Estimated by a model fitted to DFT

samarium(0001)/NdCd(111); estimated r²SCAN+rVV10; interface separation energy 1.99 J/m^2
Pm-3m NbRh3(110) on Fm-3m YP(100); estimated r²SCAN+rVV10; interface separation energy 3 J/m^2